A fitted model's guesses for materials that may not exist:

We ran ML-r²SCAN+rVV10 with HSE06 band edges on the cubic PtP₂(100)/tetragonal Cu₂ZnGeSe₄(001) heterojunction and found that its VBO (film − the substrate) is -0.28 eV.

We ran ML-r²SCAN+rVV10 with HSE06 band edges on the tetragonal Sr₃SiO₅(110)/α-SnWO₄(010) heterojunction and found that its VBO (film − the substrate) is -0.64 eV.

We ran ML-r²SCAN+rVV10 with HSE06 band edges on the rhombohedral AlF₃(011̄2)/sillenite Bi₁₂GeO₂₀(100) heterojunction and found that its VBO (film − the substrate) is -4.50 eV.

We ran ML-r²SCAN+rVV10 with HSE06 band edges on F-43m ZnS(110) on P63/mmc MoTe2(0001) and found that its VBO (film − the substrate) is -1.56 eV.

When the orthorhombic CaZrO₃(100)/orthorhombic Al₂TiO₅(010) heterojunction is calculated with ML-r²SCAN+rVV10 with HSE06 band edges, the VBO (film − the substrate) is 0.05 eV.

When the tetragonal AgAlS₂(101)/triclinic HfZrO₄(001) [baddeleyite (001)] heterojunction is calculated with ML-r²SCAN+rVV10 with HSE06 band edges, the VBO (film − the substrate) is 2.36 eV.

When the α-BiNbO₄(110)/cubic ScPdSb(100) heterojunction is calculated with ML-r²SCAN+rVV10 with HSE06 band edges, the VBO (film − the substrate) is -3.67 eV.

We ran ML-r²SCAN+rVV10 with HSE06 band edges on the cubic TiPtGe(100)/rhombohedral Cs₂O(0001) heterojunction, fit 2 and found that its VBO (film − the substrate) is -0.16 eV.

We ran ML-r²SCAN+rVV10 with HSE06 band edges on Fm-3m NaBr(100) on Fm-3m GeTe(110) and found that its VBO (film − the substrate) is -2.59 eV.

When the trigonal SiO₂(101̄0)/cubic Gd₂O₃(110) heterojunction is calculated with ML-r²SCAN+rVV10 with HSE06 band edges (remark: 4f levels left out), the VBO (film − the substrate) is -1.07 eV.

When the orthorhombic CsPbBr₃(010)/monoclinic Bi₂O₃(010) heterojunction is calculated with ML-r²SCAN+rVV10 with HSE06 band edges, the VBO (film − the substrate) is 1.05 eV.

When the cubic AlAs(100)/monoclinic InGa₃N₄(010) [wurtzite (11-20)] heterojunction is calculated with ML-r²SCAN+rVV10 with HSE06 band edges, the VBO (film − the substrate) is 0.64 eV.

When the orthorhombic Sc₂Se₃(001)/rhombohedral GeSb₂Te₄(0001) heterojunction is calculated with ML-r²SCAN+rVV10 with HSE06 band edges, the VBO (film − the substrate) is -0.36 eV.

When I4/mmm Sr4P2O(001) on P63/mmc MoTe2(0001) is calculated with ML-r²SCAN+rVV10 with HSE06 band edges, the VBO (film − the substrate) is 0.50 eV.

We ran ML-r²SCAN+rVV10 with HSE06 band edges on the tetragonal GeO₂(101)/rhombohedral Al₂O₃(0001) heterojunction and found that its VBO (film − the substrate) is -1.01 eV.

We ran ML-r²SCAN+rVV10 with HSE06 band edges on the orthorhombic Sr₂Si(001)/cubic Ge(110) heterojunction and found that its VBO (film − the substrate) is -0.42 eV.

We ran ML-r²SCAN+rVV10 with HSE06 band edges on the cubic Si(100)/trigonal MgI₂(0001) heterojunction and found that its VBO (film − the substrate) is 1.90 eV.

When the anti-Ruddlesden–Popper Ca₄Bi₂O(001)/orthorhombic ScAlN₂(010) [wurtzite (10-10)] heterojunction is calculated with ML-r²SCAN+rVV10 with HSE06 band edges, the VBO (film − the substrate) is 2.37 eV.

When the cubic ScF₃(110)/rhombohedral ScAlCO(011̄2) heterojunction is calculated with ML-r²SCAN+rVV10 with HSE06 band edges, the VBO (film − the substrate) is -6.52 eV.

We ran ML-r²SCAN+rVV10 with HSE06 band edges on P63mc ZnO(11-20) on Fm-3m Tl2PtCl6(100) and found that its VBO (film − the substrate) is 0.46 eV.

We ran ML-r²SCAN+rVV10 with HSE06 band edges on Pm-3m LaAlO3(110) on P42/nmc ZrO2(100), fit 3 and found that its VBO (film − the substrate) is 0.20 eV.

When the orthorhombic BeSiN₂(010)/rhombohedral B(011̄2) heterojunction is calculated with ML-r²SCAN+rVV10 with HSE06 band edges, the VBO (film − the substrate) is -3.27 eV.

When the hexagonal GaS(0001)/orthorhombic RbO(013) heterojunction is calculated with ML-r²SCAN+rVV10 with HSE06 band edges, the VBO (film − the substrate) is -1.25 eV.

When the tetragonal Rb₂HgO₂(001)/zinc-blende BeTe(110) heterojunction is calculated with ML-r²SCAN+rVV10 with HSE06 band edges, the VBO (film − the substrate) is 1.04 eV.